Predictions of a model fitted to DFT for possibly hypothetical materials (not first-principles results).

ML-hybrid DFT (HSE06) predicts that Hf2RuMgBi2 [I-42d] has an estimated least direct gap of 0.87 eV. ML-DFT (r2SCAN) gives the magnesium zinc indium oxide MgZn9In2O12 [R3m] an estimated least direct gap of 0.60 eV. ML-hybrid DFT (HSE06) predicts that Hf9In6N22Si3 [P2_1/c] has an estimated least direct gap of 2.64 eV. ML-hybrid DFT (HSE06) gives As3GeKSn2 [Pnma] an estimated least direct gap of 1.16 eV. ML-r²SCAN+rVV10 predicts that CsRb3SnSb2Pt2 [Pm] has an estimated least direct gap of 0.87 eV. ML-r²SCAN+rVV10 predicts that GaScSeTe3Zn [P1] has an estimated least direct gap of 1.38 eV. ML-hybrid DFT (HSE06) predicts that LiCuPO3F [Pnma] has an estimated least direct gap of 3.86 eV. ML-DFT (r2SCAN) gives the scandium niobium rhodium oxide ScNb2RhO8 [Cc] an estimated least direct gap of 1.47 eV. ML-hybrid DFT (HSE06) predicts that the potassium thallium bromide KTl5Br6 [C2/m] has an estimated least direct gap of 3.26 eV. ML-hybrid DFT (HSE06) gives BrLa2NO [C2/m] an estimated least direct gap of 3.25 eV. ML-DFT (r2SCAN) gives B6Be3O12PTb [R3m] (remark: 4f levels left out) an estimated least direct gap of 5.10 eV. ML-r²SCAN+U predicts that CdFeGaO5Sr [P2_12_12_1] has an estimated least direct gap of 2.15 eV. ML-r²SCAN+U predicts that the lithium iridium fluoride LiIr2F6 [C2] has an estimated least direct gap of 0.71 eV. ML-hybrid DFT (HSE06) predicts that the sodium lithium niobium oxide NaLi3Nb4O12 [Im-3] has an estimated least direct gap of 3.72 eV. ML-hybrid DFT (HSE06) gives As2BaGa3HfLaO14 [P-1] an estimated least direct gap of 5.17 eV. ML-r²SCAN+rVV10 gives C28H26Ba2Au2 [P-1] an estimated least direct gap of 3.48 eV. ML-r²SCAN+rVV10 gives F3H3NiO [R3c] an estimated least direct gap of 3.90 eV. ML-DFT (r2SCAN) predicts that the lanthanum vanadium oxide LaVO4 [C2/m] has an estimated least direct gap of 3.75 eV. ML-r²SCAN+U gives Sm7ScW6O30 [R-3] (remark: 4f levels left out) an estimated least direct gap of 3.68 eV. ML-hybrid DFT (HSE06) predicts that AlAsGe2In2Li2 [Imm2] has an estimated least direct gap of 0.84 eV. ML-HSEsol predicts that the lithium calcium zirconium fluoride Li2CaZrF8 [I-4] has an estimated least direct gap of 8.76 eV. ML-hybrid DFT (HSE06) gives Al2As4GeZn [I-42m] an estimated least direct gap of 1.65 eV. ML-DFT (r2SCAN) gives As2O8Rb2U [P-3] an estimated least direct gap of 1.44 eV. ML-r²SCAN+rVV10 gives Br5Cs2HfI [I4mm] an estimated least direct gap of 3.04 eV. ML-hybrid DFT (HSE06) predicts that Cs3Cu2Rb2S4Te [Pmmn] has an estimated least direct gap of 0.97 eV. ML-r²SCAN+rVV10 gives Pb3O2(SeO3) [Cmc21] an estimated least direct gap of 2.88 eV. ML-hybrid DFT (HSE06) predicts that Ag2GeIr2S8Si [Cc] has an estimated least direct gap of 2.06 eV. ML-r²SCAN+rVV10 predicts that Sr7CaBi16S28O4 [P-1] has an estimated least direct gap of 1.55 eV. ML-r²SCAN+U gives the lanthanum bismuth chromium oxide La3Bi2CrO9 [P-3m1] an estimated least direct gap of 2.06 eV. ML-DFT (r2SCAN) predicts that the barium lithium nickel oxide BaLi2NiO2 [Pnnm] has an estimated least direct gap of 0.79 eV. ML-r²SCAN+U gives Ni2In2O5 [P-1] an estimated least direct gap of 1.46 eV. ML-r²SCAN+U gives K3CuO2 [Pnnm] an estimated least direct gap of 2.26 eV.